Within ML-DFT (r2SCAN), the hafnium rhodium silicide HfRhSi2 (P4/mmm) is found to have a crystal binding energy relative to isolated atoms of 6.01 eV per atom.
the indium ruthenium aluminum telluride In2RuAlTe4 (I-42m) was studied in ML-r2SCAN+rVV10, where its crystal binding energy relative to isolated atoms equals 3.45 eV per atom.
Within ML-DFT (r2SCAN), Re2MoNi2 intermetallic (P4/mbm) is found to have a crystal binding energy relative to isolated atoms of 6.02 eV per atom.
Within ML-DFT (r2SCAN), ScPd2Cu3 intermetallic (P6/mmm) is found to have a crystal binding energy relative to isolated atoms of 4.34 eV per atom.
Within ML-DFT (r2SCAN), Ni3PdAl intermetallic (C2/m) is found to have a crystal binding energy relative to isolated atoms of 4.64 eV per atom.
Within ML-DFT (r2SCAN), Li6MgGa2 intermetallic (R-3m) is found to have a crystal binding energy relative to isolated atoms of 2.07 eV per atom.
B1 Ga1 Li2 O4 (P-3) was studied in ML-DFT (r2SCAN), where its crystal binding energy relative to isolated atoms equals 5.31 eV per atom.
Within ML-DFT (r2SCAN), Li2Sr3Sn2 intermetallic (P-3m1) is found to have a crystal binding energy relative to isolated atoms of 2.76 eV per atom.
Within ML-DFT (r2SCAN), Y2Ru2Ga3 (C2/m) is found to have a crystal binding energy relative to isolated atoms of 4.80 eV per atom.
TaNi2C2 (Cmc21) was studied in ML-DFT (r2SCAN), where its crystal binding energy relative to isolated atoms equals 6.54 eV per atom.
Be28Ge7WN30 (P42/nmc) was studied in ML-DFT (r2SCAN), where its crystal binding energy relative to isolated atoms equals 5.23 eV per atom.
Within ML-DFT (r2SCAN), C1 Cr1 N2 Zr2 (P3m1) is found to have a crystal binding energy relative to isolated atoms of 6.62 eV per atom.
Within ML-r2SCAN+rVV10, Y7Co3 intermetallic (P2_1) is found to have a crystal binding energy relative to isolated atoms of 4.59 eV per atom.
Within ML-DFT (r2SCAN), Ag2Pt4In3 (C2/m) is found to have a crystal binding energy relative to isolated atoms of 4.32 eV per atom.
Within ML-DFT (r2SCAN), MgPdAu intermetallic (Cm) is found to have a crystal binding energy relative to isolated atoms of 3.66 eV per atom.
the gallium niobium sulfide GaNbS4 (P2/c) was studied in ML-r2SCAN+rVV10, where its crystal binding energy relative to isolated atoms equals 4.56 eV per atom.
Within ML-DFT (r2SCAN), the scandium niobium magnesium silicide Sc3NbMg4Si4 (P-3m1) is found to have a crystal binding energy relative to isolated atoms of 4.13 eV per atom.
Within ML-DFT (r2SCAN), YBi3Sn2 intermetallic (P6/mmm) is found to have a crystal binding energy relative to isolated atoms of 3.14 eV per atom.
Within ML-r2SCAN+rVV10, the vanadium telluride VTe (Pnma) is found to have a crystal binding energy relative to isolated atoms of 4.19 eV per atom.
Within ML-DFT (r2SCAN), BaLa2Cu2Ni3 intermetallic (R3m) is found to have a crystal binding energy relative to isolated atoms of 4.07 eV per atom.
Within ML-DFT (r2SCAN), the sodium niobium oxide Na2Nb4O11 (R3c) is found to have a crystal binding energy relative to isolated atoms of 6.27 eV per atom.
the dysprosium yttrium niobium oxide Dy7Y5Nb4O28 (Cc) was studied in ML-DFT (r2SCAN), where its crystal binding energy relative to isolated atoms equals 7.21 eV per atom.
Within ML-DFT (r2SCAN), Zr2RhGe2 (C2/m) is found to have a crystal binding energy relative to isolated atoms of 5.86 eV per atom.
Li6 O6 Se1 (R-3) was studied in ML-DFT (r2SCAN), where its crystal binding energy relative to isolated atoms equals 3.97 eV per atom.
CsNb3Tl2Se3Cl8F4 (P-1) was studied in ML-r2SCAN+rVV10, where its crystal binding energy relative to isolated atoms equals 4.23 eV per atom.
the thallium yttrium neptunium sulfide Tl2Y2NpS6 (C2/m) was studied in ML-r2SCAN+rVV10, where its crystal binding energy relative to isolated atoms equals 5.07 eV per atom.
SrPt3Ga2 intermetallic (C2/m) was studied in ML-DFT (r2SCAN), where its crystal binding energy relative to isolated atoms equals 4.97 eV per atom.
Within ML-r2SCAN+rVV10, Br5 C1 Pr3 (C2/c) is found to have a crystal binding energy relative to isolated atoms of 4.95 eV per atom.
Within ML-DFT (r2SCAN), Al2 K1 O6 Sb1 (Pna2_1) is found to have a crystal binding energy relative to isolated atoms of 5.28 eV per atom.
H2 N2 Ta1 (R-3m) was studied in ML-DFT (r2SCAN), where its crystal binding energy relative to isolated atoms equals 5.03 eV per atom.
Within ML-r2SCAN+rVV10, Al22 H46 S2 Sb6 (P-1) is found to have a crystal binding energy relative to isolated atoms of 2.93 eV per atom.
Mg7Ga5 intermetallic (C2/m) was studied in ML-DFT (r2SCAN), where its crystal binding energy relative to isolated atoms equals 2.25 eV per atom.